Estimated by a model fitted to DFT

Compound, Functional, Work of separation [J/m²]
P4/nmm InBi(001) on Pnma IrGe(101), estimated r2SCAN+rVV10, 1.2